This document contains no calculations or measurements, only machine-learned estimates of what each named method would give. Some random noise has been added.

In the ML-estimated r2SCAN description of magnesium occupying one Si site located at the Si(001)/Na boundary (remark: an idealized interface), the interfacial segregation energy is -2.1 eV.
At the ML-estimated r2SCAN level, the minimum segregation energy (interface minus semiconductor interior, at the most favourable site) for substitutional antimony on the Ge site in the interfacial region of Zn/Ge(001) (remark: an idealized interface) is about -1.45 eV.
When an interstitial silver atom placed at the Re-on-Si(110) interface (remark: an idealized interface) is treated with ML-estimated r2SCAN, the best-site segregation energy is -1.57 eV.
Based on ML-estimated r2SCAN, the interface segregation energy for one tungsten atom in an interstitial position at the Yb/Si(111) interface (remark: an idealized interface) is estimated at -0.85 eV.
As for one lithium atom in an interstitial position in the interfacial region of BaSi6/Si(001) (remark: an idealized interface), the segregation energy (energy change on moving the dopant from inside the semiconductor to its most stable interface site) with ML-estimated r2SCAN comes out at -0.4 eV.
ML-estimated r2SCAN segregation energy (dopant energy at the best interface site minus that inside the semiconductor) for the Yb/Si(111) interface with an extra palladium atom between lattice sites (remark: an idealized interface): about -2.9 eV.
The predicted interfacial segregation energy (energy at the preferred interface site, taking the semiconductor interior as zero) for tin at a site normally held by Si at the boundary between Si(111) and a film of TaNi2 (remark: an idealized interface), using ML-estimated r2SCAN, is about -0.4 eV.
The minimum segregation energy (interface minus semiconductor interior, at the most favourable site) for the Te_Ge substitutional defect at the interface between alpha-FeSi2 (tetragonal) and Ge(001) (remark: an idealized interface), according to ML-estimated r2SCAN, is -2.8 eV.
If ML-estimated r2SCAN is used for manganese at an interstitial site at the boundary between Si(110) and a film of Ta (bcc) (remark: an idealized interface), the resulting energy of segregation (dopant at the optimal interface site minus dopant in the semiconductor) is -2.44 eV.
We report the ML-estimated r2SCAN dopant segregation energy (best interface site relative to the semiconductor interior, negative if the interface is preferred) for vanadium at an interstitial site placed at the Ag-on-Ge(110) interface (remark: an idealized interface) as about -1.9 eV.
According to ML-estimated r2SCAN, the best-site segregation energy for the PdH/Si(111) interface with the sulfur-on-Si substitution (remark: an idealized interface) equals about -1.8 eV.
Evaluating the bulk-to-interface segregation energy for interstitial boron located at the SiGe(001)/VRh3 boundary (remark: an idealized interface) with ML-estimated r2SCAN gives -3.4 eV.
ML-estimated r2SCAN predicts the segregation energy per atom (most stable interface position minus a position inside the semiconductor) for substitutional tin at the HfNi2Si2/Si(111) interface (remark: an idealized interface) to be -0.2 eV.
For reference, the ML-estimated r2SCAN interfacial dopant segregation energy for tungsten at an interstitial site where a-ScTaO4 meets Si(001) (remark: an idealized interface; a learned potential made the glass) is 0.4 eV.
